{"compound": "Ga2Li3KO5", "space_group": "Cmcm", "method": "ML-HSE06", "predicted VBM–CBM gap [eV]": 5.08}
{"compound": "amorphous 93SiO2–7TeO2 (mol%)", "method": "ML-r2SCAN+rVV10", "remark": "a learned potential made the glass", "mass per unit volume [g/cm^3]": 2.46}